At the ML-HSE level, a HgP₂S₆Sc(0001) slab [P3̄1c] (from the bulk band edges) shows an ionization potential of 6.7 eV.